{"formula": "SrSnO3/CaSn0.25Ti0.75O3 on SrTiO3(001)", "xc": "an ML model of a dielectric-dependent hybrid + spin-orbit coupling", "remark": "this method failed a lab check", "conduction band lineup (second layer measured from the first layer) [eV]": 0.03}
{"formula": "Ge3 Hf2 Mn2 Ta2", "sg": "#225", "xc": "ML-r2SCAN meta-GGA", "bare plasma frequency ω_pl [eV]": 2.12}